Estimated by a model fitted to DFT

compound  symmetry  system  functional  remark  result
monoclinic ZrO$_2$  -  (F$_{\mathrm{O}}$–In$_{\mathrm{Zr}}$) defect complex  ML-DFT-HSE06  -  association energy for Fermi level in the middle of the gap (isolated defects minus complex) 0.48 eV
α-Al$_2$O$_3$  -  (C$_{\mathrm{O}}$–Lu$_{\mathrm{Al}}$) defect complex  ML-DFT-HSE06  -  association energy for neutral defects (isolated defects minus complex) 0.24 eV
monoclinic HfO$_2$  -  substitutional C on the Hf site neighboring interstitial vanadium  ML-estimated DFT-HSE06  -  association energy for C$_{\mathrm{Hf}}^{×}$ + vanadium$_{\mathrm{i}}^{×}$ ⇌ (C$_{\mathrm{Hf}}$-vanadium$_{\mathrm{i}}$)$^{×}$ (isolated defects minus complex) 2.69 eV
zinc-blende GaP  F-43m  Mg on Ga's site next to Mo on Ga's site  surrogate DFT-HSE06  shallow levels aren't counted  (+/0) defect level above the top of the valence band 0.64 eV
InGaZnO4  P2/m  Be on In's site next to Te on O's site, an ordered alloy  surrogate DFT-HSE06  -  association energy for neutral defects (isolated defects minus complex) 1.89 eV
β-Ga$_2$O$_3$  C2/m  (Hf$_{\mathrm{Ga}}$–Y$_{\mathrm{Ga}}$) defect complex  ML-DFT-HSE06  -  association energy for Hf$_{\mathrm{Ga}}^{•}$ + Y$_{\mathrm{Ga}}^{×}$ ⇌ (Hf$_{\mathrm{Ga}}$-Y$_{\mathrm{Ga}}$)$^{•}$ (isolated defects minus complex) 0.07 eV
quartz (SiO$_2$)  P3$_2$21  (Al$_{\mathrm{Si}}$–V$_{\mathrm{Si}}$) defect complex  ML-DFT-HSE06  -  association energy for Al$_{\mathrm{Si}}$′ + V$_{\mathrm{Si}}$′′′ ⇌ (Al$_{\mathrm{Si}}$-V$_{\mathrm{Si}}$)′′′′ (isolated defects minus complex) -1.33 eV
diamond cubic Si  Fd-3m  Pt on Si's site next to interstitial Cu  ML-DFT-HSE06  shallow levels aren't counted  (0/-) defect level above the top of the valence band 0.84 eV
3C-SiC  F-43m  (Al$_{\mathrm{Si}}$–Cl$_{\mathrm{i}}$) defect complex  surrogate DFT-HSE06  -  association energy for Al$_{\mathrm{Si}}$′ + Cl$_{\mathrm{i}}^{•}$ ⇌ (Al$_{\mathrm{Si}}$-Cl$_{\mathrm{i}}$)$^{×}$ (isolated defects minus complex) 1.07 eV
rutile TiO2  P42/mnm  Ca on Ti's site next to Mn on Ti's site  surrogate DFT-HSE06  -  association energy for neutral defects (isolated defects minus complex) 0.55 eV
cubic BAs  F-43m  (F$_{\mathrm{As}}$–Mo$_{\mathrm{B}}$) defect complex  estimated DFT-HSE06  shallow levels aren't counted  (+/0) defect level above the top of the valence band 1.09 eV
molybdenite (MoS$_2$)  P6$_3$/mmc  (Sc$_{\mathrm{Mo}}$–V$_{\mathrm{Mo}}$) defect complex  ML-predicted DFT-HSE06  -  association energy for Sc$_{\mathrm{Mo}}$′ + V$_{\mathrm{Mo}}^{×}$ ⇌ (Sc$_{\mathrm{Mo}}$-V$_{\mathrm{Mo}}$)′ (isolated defects minus complex) 1.1 eV